Compound  Theory  Remark  Work of separation [J/m²]
film of RuO2(110) on KMgF3(100)  ML-r²SCAN+rVV10  this method failed a lab check  0.86
film of NaBr(100) on AgIn5Se8(001)  ML-r²SCAN+rVV10  this method failed a lab check  0.30
Fm-3m YB12(110) on P63/mmc CuAlO2(10-10)  ML-r²SCAN+rVV10  this method failed a lab check  1.61
I41/amd Mg2NF(001) on F-43m YPtSb(110)  ML-r²SCAN+rVV10  this method failed a lab check  1.01